Estimates, from a fitted model

# ML-estimated polycrystalline bulk modulus [gigapascals]; ML-estimated Debye temperature Θ_D [kelvins]; ML-estimated elastic modulus E [GPa]
YV3O9, 60 381 73
NaCuF2, 51 340 53
Er6RuS11, 85 285 99
Zn2PdO4, 172 416 145
Na0.99Sb0.01, 6.6 154 4.71
NaPSe2, 21.4 197 28.5
Rb2Ca(CO3)2, 45.4 338 58
KCa3Ta3HgO12, 123 372 137